compound	symmetry	case	functional	remark	result
GeS	P212121	at 300 K	ML-r2SCAN+rVV10	-	heat capacity at constant volume (Cv) 1.69 MJ/(m³ K)
rhombohedral NaGd₉O₁₄	R3m	-	ML-DFT (r2SCAN)	-	saturation magnetic polarisation Js 0.016 T
hexagonal Sc₅HgTl₃	P6₃/mcm	-	ML-DFT (r2SCAN)	-	ρ0λ along the best axis 20.9 ×10⁻¹⁶ Ω m²
tetragonal Co₂PdZn₃	P4/mmm	-	ML-DFT (r2SCAN)	-	cohesive energy with SOC 3.16 eV per atom
triclinic C₁₈H₂₆Cl₂N₂	P1̄	-	ML-r2SCAN shifted to the HSE06 gap + SOC	-	refractive index in the long-wavelength limit 1.71
tetragonal SrZrN₂	I4₁/amd	-	ML-DFT (r2SCAN)	-	me* along c 0.73 m0
BaAl4Te7	Pmn21	(110) surface	ML-DFT (r2SCAN)	-	occupied surface-state level above the bulk VBM 0.291 eV
KCaAlF6	Imma	-	ML-DFT (r2SCAN)	-	E(VB) − E(VB−1) 0.006 eV
Cu8GeSi3O16	P-4m2	-	ML-r2SCAN+U	-	ferromagnetic stabilization energy relative to the lowest competing magnetic order -15 meV per magnetic atom
amorphous (TeO₂)₀.₆₁₆(Al₂O₃)₀.₁₆₃(SrO)₀.₂₂₁	-	-	ML-r2SCAN+rVV10	a learned potential made the glass	avg. CN of cations 4.63
orthorhombic CoS	Pmmn	-	ML-r2SCAN+rVV10	-	net spin moment 0.000 μB per atom
NaRa7Fe2Ti3Nb3O24	R3m	-	ML-r2SCAN+U	-	saturation magnetic polarisation Js 0.000 T